ML estimates (not calculations)

[ML-r2SCAN meta-GGA] tetragonal Ba10Sr4Zn7Si6Au5 (P-4): E_f = -0.52 eV atom⁻¹
[ML-r²SCAN, quasi-harmonic to first order] tetragonal Zr15Ta7Si15C14 (I4): r2SCAN-calculated average linear thermal expansivity at room temperature = 6.3 10⁻⁶/K
[ML-HSE06 hybrid DFT] a-Ta0.55Ga0.45O1.09N0.64 (remark: a learned potential made the glass): estimated bandgap with tail states = 3.34 eV
[ML-r2SCAN meta-GGA] HfNi24Ag3B6W (Amm2), (100) surface: r2SCAN Ead(CO) = -1.97 eV